A fitted model's guesses for real and hypothetical materials (not first-principles results):

When Li<sub>3</sub>CdCoPd<sub>6</sub>C<sub>19</sub> in P2/c is calculated with ML-r²SCAN, the enthalpy of formation is 0.08 eV/atom. When a neutral O monovacancy (V<sub>O</sub>) in BaTaO<sub>3</sub> in Pm-3m (O-rich) is calculated with ML-r²SCAN, the E<sub>f</sub> is 6.90 eV.